compound, space group, functional, plasma frequency [eV]
HfLiBa2S5, "Cmc2_1, orthorhombic", ML-r2SCAN+rVV10, 1.58
In6Ni5La7Ge3, "P-6, hexagonal", ML-DFT (r2SCAN), 1.84